## Y2Ni3GaSn4 (P-4m2), (001) surface
ML-r2SCAN results
γ_surf: 1.06 J/m2

## K16MnGe7O24(110) surface (P1, no. 1)
ML-r2SCAN results
γ_surf: 0.44 J/m2

## Th5GeSe4 (I4/m), (001) surface
ML-r2SCAN results
γ_surf: 0.77 J/m2

## LaZr2N3 (Immm), (001) surface
ML-r2SCAN results
γ_surf: 1.33 J/m2

## Y11FeCoPd6(102) surface (P4/nmm, no. 129)
ML-r2SCAN results
γ_surf: 1.15 J/m2

## Nb35MoN18 (Cm), (111) surface
ML-PBEsol results
γ_surf: 2.82 J/m2

## BiNbO4 (bismuth orthoniobate) (P21/c, no. 14), (10-1) surface
ML-r2SCAN+rVV10 results
γ_surf: 0.78 J/m2

## HfNbO3N (P21), (11-1) surface
ML-r2SCAN results
γ_surf: 1.41 J/m2